Approximate values from a learned model (not simulated directly).

At the ML-r2SCAN level, Nb₃Ge₅ in P6̄, hexagonal shows a resistivity times mean free path along worst axis of 35 ×10⁻¹⁶ Ω m².

According to ML-r2SCAN, In₈CuAgPt in Pnnm, orthorhombic has a resistivity times mean free path along worst axis of 16 ×10⁻¹⁶ Ω m².

According to ML-r2SCAN, Ti₃Pd₂Sn in Cmmm, orthorhombic has a resistivity times mean free path along worst axis of 22 ×10⁻¹⁶ Ω m².

According to ML-r2SCAN+rVV10, Ca₆ZnBi₂ in P6̄2m, hexagonal has a resistivity times mean free path along worst axis of 168 ×10⁻¹⁶ Ω m².